Learned estimates of DFT results (not simulated directly).

ML-r2SCAN+rVV10 with HSE06 band edges run on monolayer h-BN in contact with Bi(01-12) (remark: this method failed a lab check) finished: Schottky barrier height for electrons = 2.90 eV
ML-r2SCAN+rVV10 with HSE06 band edges run on monolayer MoSi2N4 in contact with RhTe2 (remark: this method failed a lab check) finished: Schottky barrier height for electrons = 1.43 eV
ML-r2SCAN+rVV10 with HSE06 band edges run on monolayer PtSe2 in contact with V(100) (remark: this method failed a lab check) finished: Schottky barrier height for electrons = 1.78 eV
ML-r2SCAN+rVV10 with HSE06 band edges run on monolayer HfS2 in contact with HfN(100) (remark: this method failed a lab check) finished: Schottky barrier height for electrons = 0.22 eV
ML-r2SCAN+rVV10 with HSE06 band edges run on monolayer ZrS3 in contact with Cu(110) (remark: this method failed a lab check) finished: Schottky barrier height for electrons = 0.22 eV
ML-r2SCAN+rVV10 with HSE06 band edges run on monolayer WSSe (S side down) on Cu(111) (remark: this method failed a lab check) finished: Schottky barrier height for electrons = 0.43 eV
ML-r2SCAN+rVV10 with HSE06 band edges run on monolayer GaS in contact with Tl(10-10) (remark: this method failed a lab check) finished: Schottky barrier height for electrons = 0.36 eV
ML-r2SCAN+rVV10 with HSE06 band edges run on monolayer HfS2 in contact with Ru(10-10) (remark: this method failed a lab check) finished: Schottky barrier height for electrons = 0.56 eV
ML-r2SCAN+rVV10 with HSE06 band edges run on monolayer HfSe2 in contact with HfSiS (remark: this method failed a lab check) finished: Schottky barrier height for electrons = 0.25 eV
ML-r2SCAN+rVV10 with HSE06 band edges run on monolayer SnO in contact with RuAl(110) (remark: this method failed a lab check) finished: Schottky barrier height for electrons = 1.87 eV
ML-r2SCAN+rVV10 with HSE06 band edges run on monolayer WSi2N4 on 1T-TaS2 (remark: this method failed a lab check) finished: Schottky barrier height for electrons = 2.18 eV
ML-r2SCAN+rVV10 with HSE06 band edges run on monolayer BiOBr in contact with Au(110) (remark: this method failed a lab check) finished: Schottky barrier height for electrons = -0.28 eV